Machine-learning estimates, not calculations

film of InGaO₃ (0001) on NaCl (110); ML-r2SCAN+rVV10; interface separation energy: 0.47 J m⁻²
film of YbPd (110) on BeS (110); ML-r2SCAN+rVV10 (remark: this method failed a lab check: work of separation); interface separation energy: 1.37 J m⁻²